HgBiIO6 (space group P42nm); ML-r2SCAN; hole effective mass along the c axis: 2.37 m0
RbTh2(PO4)3 (space group C2/c); ML-r2SCAN; hole effective mass along the c axis: 4.6 m0
FrAgCdO2 (space group C2/m); ML-r2SCAN; hole effective mass along the c axis: 2.60 m0
AgIrS2 (space group P63/mmc); ML-r2SCAN; hole effective mass along the c axis: 0.68 m0